Estimated by a model fitted to DFT

Cu at an interstitial site with N on the As sublattice as its nearest neighbour in zinc-blende GaAs was studied in surrogate HSE06, where its binding energy (attraction positive) for N_As(0) + Cu_i(-1) → N_As–Cu_i(-1) equals 0.61 eV. K substituting for Si next to one As atom in place of a host Si atom in α-quartz SiO2 (P3221) was studied in surrogate HSE06, where its equilibrium binding energy at mid-gap equals 3.25 eV.